Rough figures, taken from calculations and perturbed at random.

Property: metastable trap depth E<sub>c</sub> − E<sub>t</sub> (4+/3+); system: the (Ca<sub>Zr</sub> + C<sub>O</sub>) complex in monoclinic ZrO<sub>2</sub> (P2<sub>1</sub>/c, No. 14); approximate HSE06 hybrid DFT value: about 2.1 eV.
The approximate HSE06 hybrid DFT energy of segregation from the silicon interior to the interface for Mg in place of Ge or Si at the interface of Si0.75Ge0.25 on Si(001) (1.69×10¹⁴ per cm²) (remark: the alloy is an ordered stand-in) is -0.30 eV.
With exchange and correlation described by approximate r2SCAN meta-GGA, the formation energy of a vacancy for V<sub>Rh</sub>-mediated Au<sub>Rh</sub> diffusion in Rh (Fm-3m, No. 225, fcc) is 2.02 eV.
According to approximate r2SCAN meta-GGA, the energy on the substitutional site in the interior of Si relative to the main interface site for As in place of Ge or Si at the interface of Si0.75Ge0.25 on Si(001) (1.69×10¹⁴ per cm²) (remark: the alloy is an ordered stand-in) equals 0.0 eV.
Within the approximate r2SCAN+rVV10 with HSE06 band edges approximation, the ΔE<sub>v</sub> (WSi<sub>2</sub>N<sub>4</sub> relative to Bi<sub>2</sub>Te<sub>2</sub>Se) for monolayer Bi<sub>2</sub>Te<sub>2</sub>Se stacked on monolayer WSi<sub>2</sub>N<sub>4</sub> (remark: this method failed a lab check: barrier for holes) takes the value 0.26 eV.
Checked the approximate r2SCAN+rVV10 with HSE06 band edges ΔE<sub>v</sub> (WSeS relative to PtSeTe) for PtSeTe on WSeS (remark: this method failed a lab check: barrier for holes) and got about -0.6 eV.
The approximate r2SCAN with HSE06 band edges functional places the Schottky barrier height for electrons for the CuGa<sub>2</sub>–AlGaAs<sub>2</sub>(110) interface (remark: this method failed its lab check) at about 0.98 eV.
If you need the binding energy of the complex (neutral pair from neutral constituents, positive means attraction) for the (Li<sub>i</sub> + In<sub>Hf</sub>) complex in monoclinic HfO<sub>2</sub>, approximate HSE06 hybrid DFT gives about 5.7 eV.
Next is a substitutional In impurity (Ge or Si site) at the Si<sub>0.5</sub>Ge<sub>0.5</sub>-on-Si(110) interface (areal density 1.19 × 10¹⁴ cm⁻²) (remark: the alloy is an ordered stand-in), where approximate r2SCAN meta-GGA puts the dopant energy difference (Si<sub>0.5</sub>Ge<sub>0.5</sub> interior minus Si interior) at -0.33 eV.
Evaluating the Schottky barrier height for holes for Ru2Si on Si(001), with segregated Hf (remark: this method failed its lab check) with approximate r2SCAN with HSE06 band edges gives 0.62 eV.
For the (Sr<sub>Hf</sub> + Al<sub>Hf</sub>) complex in ordered Hf<sub>0.5</sub>Zr<sub>0.5</sub>O<sub>2</sub> (Pc, No. 7, ordered mixed crystal) (remark: the host may rearrange around Al_Hf–Sr_Hf(0)), approximate HSE06 hybrid DFT gives the binding energy of the complex (neutral pair from neutral constituents, positive means attraction) as 1.63 eV.
For the trap level E<sub>t</sub> − E<sub>v</sub> (0/−) for the Mg<sub>Al</sub> defect in wurtzite AlN (P6<sub>3</sub>mc, No. 186), the approximate r2SCAN meta-GGA value is 0.4 eV.
System: As for Si in plane 2 (site 4, with 4 Si as neighbours) at a contact of amorphous Mo0.33Si0.67 on Si, sample 2; functional: approximate r2SCAN (VASP, relaxed); E<sub>seg</sub> (bulk → site): about -0.75 eV.
